Within ML-r²SCAN, a monoclinic SrAc2OsO6(0 0 1) slab (P21/c) is found to have an ionization potential of 2.1 eV.
Within ML-r2SCAN+rVV10, hexagonal Sm3TaO4Br6 (P63/m) (remark: 4f levels left out) is found to have a predicted E_gap of 3.3 eV.
Within ML-r²SCAN, YIn3O3 (P4/nmm) is found to have a plasma energy ħω_p of 3.8 eV.
a monoclinic Na2CaTcO6(1 0 0) slab (P21/c) was studied in ML-r²SCAN, where its surface energy per unit area equals 0.6 J m-2.
cubic K2RuH6 (Fm-3m) was studied in ML-r2SCAN, quasi-harmonic to first order, where its mean linear thermal expansion coefficient at 300 K from r2SCAN equals 31 ×10⁻⁶ K⁻¹.
triclinic Na4Cu3Sn6W2O23 (P-1) was studied in ML-r²SCAN, where its high-frequency dielectric constant equals 4.1.
tetragonal NiBi2Sn (P4/nmm) was studied in ML-r2SCAN+rVV10, where its heat of formation equals 0.0 eV per atom.
Within ML-r²SCAN, a hexagonal hafnium(11-21) slab (P6/mmm) is found to have a surface energy per unit area of 2.1 J m-2.
Within ML-r²SCAN, monoclinic Mg4Sc2AlAg3Au (Cm) is found to have a plasma energy ħω_p of 4.0 eV.
Within ML-r2SCAN+rVV10, Pb(001) on B-ended Ta2B(001) (CuAl2 structure) (remark: this method failed a lab check) is found to have a work of separation (WoS) of 1.7 J m-2.
Within ML-r2SCAN+rVV10, glassy Sb50Ge19S31 (remark: a learned potential made the glass) is found to have a Young's modulus of 31 GPa.
The (101) surface of SrCd2Sb2 (Pnma) was studied in ML-r2SCAN+rVV10, where its surface energy per unit area equals 0.6 J m-2.